Estimates for ideal, clean interfaces

pyrite-type PdAs$_2$(110) grown on B3 AlSb(110)
functional: ML-predicted r2SCAN+rVV10
remark: this method failed a lab check: work of separation
interfacial work of separation: 1.32 J/m2

hexagonal V$_2$AlC(0001) grown on monoclinic MgWO$_4$(110)
functional: ML-predicted r2SCAN+rVV10
remark: this method failed a lab check: work of separation
interfacial work of separation: 2.25 J/m2